However they are worded, all statements below give machine-learned estimates of the named method's results, not calculations or measurements. Some random noise has been added.

The value we adopt for the surrogate HSE06 binding energy Eb (isolated defects minus complex) for neutral defects of Be on Ca's site next to Sc on Ca's site in CaF2 (Fm-3m) is 1.6 eV.
The pairing energy for neutral pair from neutral constituents (isolated defects minus complex) obtained with surrogate HSE06 for the complex formed by germanium-site cadmium and silicon-site nitrogen in zinc blende SiGe (ordered alloy phase) is 2.2 eV.
Surrogate HSE06 | a substitutional Cd dopant paired with interstitial Ru in diamond cubic Si | binding energy (energy released on pairing) for neutral pair from neutral constituents | 2.2 eV
Property: pairing energy (neutral pair from neutral constituents, energy released on pairing); system: the ruthenium–molybdenum complex (Ru_Si–Mo_i) in silicon-I; surrogate HSE06 value: 1.8 eV.
Within the surrogate HSE06 approximation, the binding energy of the added interstitial for Si containing a single Zr interstitial attached to the dopant-decorated vacancy As2V (remark: all defects neutral) takes the value 2.6 eV.
For Cr at an interstitial site at the Si(001) face beneath a layer of Sn (white tin) (remark: an idealized interface), the segregation energy (minimum dopant energy over interface sites minus its energy within the semiconductor) expected from surrogate r2SCAN is -0.50 eV.
We report the surrogate r2SCAN segregation energy (minimum dopant energy over interface sites minus its energy within the semiconductor) for Pt at an interstitial site at the plane of contact between Sr5Si3 and SiGe(001) (remark: an idealized interface) as -1.73 eV.
In this work, the bulk-to-interface transfer energy (dopant energy at the best interface site minus that in the semiconductor) for Li at an interstitial site at the interface that Si(001) forms with LaB6 (remark: an idealized interface) at the surrogate r2SCAN level is -0.65 eV.
The entry for a vacancy of N next to interstitial Co in wurtzite GaN (P63mc) records the surrogate HSE06 binding energy (positive if they attract) (between neutral defects) as about 3.4 eV.
Q: What is the surrogate HSE06 sequential binding energy (energy with which the preformed neutral cluster holds one further neutral interstitial) for the In3V complex in germanium (Ge) with a single C interstitial attached? A: about 4.1 eV.
With the surrogate r2SCAN functional, the relaxed film-substrate work of separation for the Co(0001)/Sn-terminated SrSnO3(010) interface after the addition of H at a coverage of 0.50 ML (remark: not checked against measurements) works out to 1.0 J m⁻².
For substitutional Sn on the Si site at the boundary between SiGe(001) and a film of Al (remark: an idealized interface), surrogate r2SCAN gives the bulk-to-interface segregation energy as about -0.14 eV.
The surrogate HSE06 data give the complex binding energy for neutral defects (positive means attraction) for a V(Se)-P(Se) pair in zinc monoselenide as about 2.5 eV.
Surrogate r2SCAN puts the interface segregation energy (lowest-energy interface site minus semiconductor bulk site) for an interstitial Fe atom in the interfacial region of Ni3Ge/Si(110) (remark: an idealized interface) at -2.12 eV.
Evaluating the segregation energy per dopant atom for substitutional S placed at the LaS-on-Ge(001) interface (remark: an idealized interface) with surrogate r2SCAN gives -2.4 eV.
The entry for In substituting for Si at the a-Ta0.6Si0.4O2.3/Si(001) interface (remark: an idealized interface; a learned potential made the glass) records the surrogate r2SCAN segregation energy as -0.04 eV.
